Estimates, from a fitted model

compound | ML-estimated a-axis length [Å]
Bi2Au (#205) is 7.02
Sn0.03Ba2.97Lu2Zn5S11 (#216) is 9.23
K2CdSnTe4 (#121) is 8.84
PPdRu (P-62m) is 6.63
Ge2Mo4P6Se25 (#147) is 8.47
Sn2DyCu (#129) is 4.409